Estimated by a model fitted to DFT

* Pm-3m LaZn(110) on R-3m RbHoSe2(0001): ML-estimated r2SCAN+rVV10 (remark: this method failed a lab check: work of separation) work of separation 0.22 J/m²
* P63/mcm Sc5Ge3(10-10) on Fm-3m TbAs(100): ML-estimated r2SCAN+rVV10 work of separation 1.91 J/m²
* NiSb2(010) [Pnnm]/Zr3GeO8(101) [I-42m]: ML-estimated r2SCAN+rVV10 (remark: this method failed a lab check: work of separation) work of separation 0.72 J/m²
* Pm-3n Nb3Au(110) on P-6m2 NbN(10-10): ML-estimated r2SCAN+rVV10 work of separation 4.29 J/m²
* PtSi(100) [Pnma]/Ta2B(101) [I4/mcm]: ML-estimated r2SCAN+rVV10 work of separation 4.96 J/m²
* TaB(010) [Cmcm]/TiW(111) [Fd-3m] [bcc (111)]: ML-estimated r2SCAN+rVV10 work of separation 5.29 J/m²
* SrTl(110) [Pm-3m]/PbS(110) [Fm-3m]: ML-estimated r2SCAN+rVV10 (remark: this method failed a lab check: work of separation) work of separation 1.24 J/m²
* Pm-3m VRh3(111) on C2/m NbSb2(10-1): ML-estimated r2SCAN+rVV10 work of separation 2.63 J/m²
* Cr3Si(100) [Pm-3n]/Nb2AlC(0001) [P6_3/mmc]: ML-estimated r2SCAN+rVV10 work of separation 5.12 J/m²
* Ag(100) [Fm-3m]/Mg(10-11) [P6_3/mmc]: ML-estimated r2SCAN+rVV10 work of separation 1.99 J/m²
* TiC(100) [Fm-3m]/ThP(100) [Fm-3m]: ML-estimated r2SCAN+rVV10 work of separation 1.45 J/m²
* Pd(111) [Fm-3m]/Sr(10-10) [P6_3/mmc]: ML-estimated r2SCAN+rVV10 work of separation 3.06 J/m²
* SrGd2O4(001) [Pnma]/Li2S(110) [Fm-3m]: ML-estimated r2SCAN+rVV10 work of separation 0.64 J/m²
* Sc3InN(100) [Pm-3m]/MnIr(112) [P4/mmm]: ML-estimated r2SCAN+rVV10 work of separation 3.27 J/m²
* P6/mmm NbB2(0001) on P41212 SiO2(101): ML-estimated r2SCAN+rVV10 (remark: this method failed a lab check: work of separation) work of separation 2.64 J/m²
* Pb(001)/CaTiO3(100) (orthorhombic perovskite type) interface: ML-estimated r2SCAN+rVV10 (remark: this method failed a lab check: a work of adhesion's change between two substrates) work of separation 0.41 J/m²
* AgMg(110) on BaSO4(100) (baryte structure): ML-estimated r2SCAN+rVV10 (remark: this method failed a lab check: a work of adhesion's change between two substrates) work of separation 0.63 J/m²
* VIr3(110) [Pm-3m]/Si3Ge(110) [P-4m2] [diamond structure (100)]: ML-estimated r2SCAN+rVV10 (remark: this method failed a lab check: work of separation) work of separation 4.24 J/m²
* Ni3C(01-12) [R-3c]/C(0001) [P6_3/mmc]: ML-estimated r2SCAN+rVV10 work of separation 1.08 J/m²
* TiIr3(111) [Pm-3m]/ScSi(010) [Cmcm]: ML-estimated r2SCAN+rVV10 work of separation 3.58 J/m²
* MoP(10-11) [P-6m2]/NbRu(111) [P4/mmm]: ML-estimated r2SCAN+rVV10 work of separation 4.28 J/m²
* TiGa3(101) [I4/mmm]/PtSi(011) [Pnma]: ML-estimated r2SCAN+rVV10 work of separation 2.4 J/m²
* Cu15Si4(110) [I-43d]/Rb2S(110) [Fm-3m]: ML-estimated r2SCAN+rVV10 (remark: this method failed a lab check: work of separation) work of separation 0.92 J/m²
* SrPd5(10-10) [P6/mmm]/HgPo(100) [Fm-3m]: ML-estimated r2SCAN+rVV10 work of separation 2.42 J/m²
* AuSn4(001) [Ccce]/VP(10-10) [P6_3/mmc]: ML-estimated r2SCAN+rVV10 work of separation 1.25 J/m²
* P42/mnm TiO2(100) on P-62m NaO(10-10): ML-estimated r2SCAN+rVV10 work of separation 1.23 J/m²
* Os(10-10) [P6_3/mmc]/LaS(100) [Fm-3m]: ML-estimated r2SCAN+rVV10 work of separation 3.1 J/m²
* ScRh3(100) [Pm-3m]/K(100) [Im-3m]: ML-estimated r2SCAN+rVV10 work of separation 1.47 J/m²
* Sr2Ru3O10(100) [C2/m]/Pd7Se4(110) [P2_12_12]: ML-estimated r2SCAN+rVV10 work of separation 1.37 J/m²
* Tc(10-10) [P6_3/mmc]/RbHoSe2(10-14) [R-3m]: ML-estimated r2SCAN+rVV10 (remark: this method failed a lab check: work of separation) work of separation 1.48 J/m²
* Hf3Ge2(110) [P4/mbm]/Pd4Se(001) [P-42_1c]: ML-estimated r2SCAN+rVV10 work of separation 5.08 J/m²
* Cr2AlC(10-10) [P6_3/mmc]/GeO2(110) [P4_2/mnm]: ML-estimated r2SCAN+rVV10 (remark: this method failed a lab check: work of separation) work of separation 1.62 J/m²